A fitted model's guesses.

interface of β-Al₀.₇₅In₀.₅Ga₀.₇₅O₃ with β-(Al₀.₂₅Ga₀.₇₅)₂O₃ on β-Al₀.₇₅In₀.₅Ga₀.₇₅O₃(010)
functional: an ML model of a dielectric-dependent hybrid with spin–orbit coupling
remark: this method failed a lab check
hole barrier from the first layer into the second: -0.09 eV

interface of potassium tantalate with strontium zirconate on PbTiO₃(001)
functional: an ML model of a dielectric-dependent hybrid with spin–orbit coupling
remark: this method failed a lab check
hole barrier from the first layer into the second: 0.17 eV

interface of strontium hafnate with calcium zirconate on LaScO₃(001)
functional: an ML model of a dielectric-dependent hybrid with spin–orbit coupling
remark: this method failed a lab check
hole barrier from the first layer into the second: -0.06 eV

interface of β-Al₀.₂₅In₀.₂₅Ga₁.₅O₃ with β-AlGaO₃ on β-Ga₂O₃(001)
functional: an ML model of a dielectric-dependent hybrid with spin–orbit coupling
remark: this method failed a lab check
hole barrier from the first layer into the second: 0.12 eV

interface of BaHf₀.₇₅Sn₀.₂₅O₃ with Ba₀.₅Pb₀.₅Hf₀.₅Ti₀.₅O₃ on BaZr₀.₂₅Ti₀.₇₅O₃(001)
functional: an ML model of a dielectric-dependent hybrid with spin–orbit coupling
remark: this method failed a lab check
hole barrier from the first layer into the second: -1.04 eV

interface of β-Al₀.₂₅In₀.₂₅Ga₁.₅O₃ with β-AlYO₃ on β-Al₁.₅Ga₀.₅O₃(−201)
functional: an ML model of a dielectric-dependent hybrid with spin–orbit coupling
remark: this method failed a lab check
hole barrier from the first layer into the second: 0.31 eV

interface of LaAl₀.₅Y₀.₅O₃ with K₀.₅Na₀.₅NbO₃ on CaZr₀.₅Hf₀.₅O₃(001)
functional: an ML model of a dielectric-dependent hybrid with spin–orbit coupling
remark: this method failed a lab check
hole barrier from the first layer into the second: -0.25 eV

PbTiO3/BiInO3 on SrTiO3(001)
functional: an ML model of a dielectric-dependent hybrid with spin–orbit coupling
remark: this method failed a lab check
hole barrier from the first layer into the second: 0.25 eV

LaInO3/YLuO3 on BaSnO3(001)
functional: an ML model of a dielectric-dependent hybrid with spin–orbit coupling
remark: this method failed a lab check
hole barrier from the first layer into the second: -0.22 eV

Ba0.5Pb0.5SnO3/PbSnO3 on BiScO3(001)
functional: an ML model of a dielectric-dependent hybrid with spin–orbit coupling
remark: this method failed a lab check
hole barrier from the first layer into the second: -0.48 eV

PbSn0.5Ti0.5O3/K0.5Na0.5SbO3 on SrTiO3(001)
functional: an ML model of a dielectric-dependent hybrid with spin–orbit coupling
remark: this method failed a lab check
hole barrier from the first layer into the second: 1.51 eV

interface of KNb₀.₅Sb₀.₅O₃ with Ba₀.₅Sr₀.₅Zr₀.₇₅Sn₀.₂₅O₃ on LaInO₃(001)
functional: an ML model of a dielectric-dependent hybrid with spin–orbit coupling
remark: this method failed a lab check
hole barrier from the first layer into the second: 0.27 eV

interface of β-(Al₀.₂₅Ga₀.₇₅)₂O₃ with β-AlIn₀.₅Ga₀.₅O₃ on β-Al₀.₂₅In₀.₅Ga₁.₂₅O₃(010)
functional: an ML model of a dielectric-dependent hybrid with spin–orbit coupling
remark: this method failed a lab check
hole barrier from the first layer into the second: 0.19 eV

interface of silver tantalate with Ba₀.₅Pb₀.₅Hf₀.₂₅Ti₀.₇₅O₃ on La₀.₅Bi₀.₅ScO₃(001)
functional: an ML model of a dielectric-dependent hybrid with spin–orbit coupling
remark: this method failed a lab check
hole barrier from the first layer into the second: -0.06 eV

interface of β-Al₀.₇₅In₀.₅Ga₀.₇₅O₃ with β-AlGaO₃ on β-Al₁.₂₅Ga₀.₇₅O₃(001)
functional: an ML model of a dielectric-dependent hybrid with spin–orbit coupling
remark: this method failed a lab check
hole barrier from the first layer into the second: 0.35 eV

β-Al1.25In0.25Ga0.5O3/β-Al0.25Ga1.75O3 on β-Al1.5In0.25Ga0.25O3(010)
functional: an ML model of a dielectric-dependent hybrid with spin–orbit coupling
remark: this method failed a lab check
hole barrier from the first layer into the second: -0.17 eV

interface of K₀.₅Ag₀.₅TaO₃ with lead titanate on AgSbO₃(001)
functional: an ML model of a dielectric-dependent hybrid with spin–orbit coupling
remark: this method failed a lab check
hole barrier from the first layer into the second: -0.89 eV

β-Al1.5Ga0.5O3/β-Al1.5In0.5O3 on β-Al1.5Ga0.5O3(−201)
functional: an ML model of a dielectric-dependent hybrid with spin–orbit coupling
remark: this method failed a lab check
hole barrier from the first layer into the second: -0.44 eV

interface of β-Ga₂O₃ with β-(Al₀.₇₅In₀.₂₅)₂O₃ on β-Al₀.₇₅Ga₁.₂₅O₃(010)
functional: an ML model of a dielectric-dependent hybrid with spin–orbit coupling
remark: this method failed a lab check
hole barrier from the first layer into the second: 0.21 eV

interface of potassium tantalate with Ba₀.₅Ca₀.₅TiO₃ on BaSnO₃(001)
functional: an ML model of a dielectric-dependent hybrid with spin–orbit coupling
remark: this method failed a lab check
hole barrier from the first layer into the second: -0.20 eV

interface of La₀.₅Y₀.₅GaO₃ with potassium tantalate on Sr₀.₅Ca₀.₅ZrO₃(001)
functional: an ML model of a dielectric-dependent hybrid with spin–orbit coupling
remark: this method failed a lab check
hole barrier from the first layer into the second: -0.08 eV

interface of K₀.₅Na₀.₅TaO₃ with silver niobate on SrTiO₃(001)
functional: an ML model of a dielectric-dependent hybrid with spin–orbit coupling
remark: this method failed a lab check
hole barrier from the first layer into the second: -1.10 eV

interface of NaTa₀.₅Sb₀.₅O₃ with Ca₀.₅Pb₀.₅Sn₀.₅Ti₀.₅O₃ on KTaO₃(001)
functional: an ML model of a dielectric-dependent hybrid with spin–orbit coupling
remark: this method failed a lab check
hole barrier from the first layer into the second: -1.48 eV

interface of sodium tantalate with strontium stannate on SrHfO₃(001)
functional: an ML model of a dielectric-dependent hybrid with spin–orbit coupling
remark: this method failed a lab check
hole barrier from the first layer into the second: 0.59 eV

interface of β-Ga₂O₃ with β-(Al₀.₇₅Ga₀.₂₅)₂O₃ on β-Ga₂O₃(−201)
functional: an ML model of a dielectric-dependent hybrid with spin–orbit coupling
remark: this method failed a lab check
hole barrier from the first layer into the second: 0.36 eV

interface of sodium antimonate with Ba₀.₅Sr₀.₅ZrO₃ on SrTiO₃(001)
functional: an ML model of a dielectric-dependent hybrid with spin–orbit coupling
remark: this method failed a lab check
hole barrier from the first layer into the second: -0.52 eV

interface of potassium tantalate with KTa₀.₅Sb₀.₅O₃ on KTaO₃(001)
functional: an ML model of a dielectric-dependent hybrid with spin–orbit coupling
remark: this method failed a lab check
hole barrier from the first layer into the second: 0.30 eV

interface of strontium stannate with CaHf₀.₂₅Sn₀.₇₅O₃ on La₀.₅Bi₀.₅GaO₃(001)
functional: an ML model of a dielectric-dependent hybrid with spin–orbit coupling
remark: this method failed a lab check
hole barrier from the first layer into the second: -0.04 eV

interface of K₀.₅Ag₀.₅SbO₃ with La₀.₅Bi₀.₅ScO₃ on LaScO₃(001)
functional: an ML model of a dielectric-dependent hybrid with spin–orbit coupling
remark: this method failed a lab check
hole barrier from the first layer into the second: -0.36 eV

Ba0.5Ca0.5TiO3/Ba0.5Sr0.5Zr0.25Hf0.75O3 on KTaO3(001)
functional: an ML model of a dielectric-dependent hybrid with spin–orbit coupling
remark: this method failed a lab check
hole barrier from the first layer into the second: 0.66 eV

NaTaO3/CaSnO3 on Sr0.5Pb0.5HfO3(001)
functional: an ML model of a dielectric-dependent hybrid with spin–orbit coupling
remark: this method failed a lab check
hole barrier from the first layer into the second: 0.68 eV

interface of β-(Al₀.₃₇₅Ga₀.₆₂₅)₂O₃ with β-(Al₀.₇₅Ga₀.₂₅)₂O₃ on β-Al₀.₂₅In₀.₂₅Ga₁.₅O₃(010)
functional: an ML model of a dielectric-dependent hybrid with spin–orbit coupling
remark: this method failed a lab check
hole barrier from the first layer into the second: 0.17 eV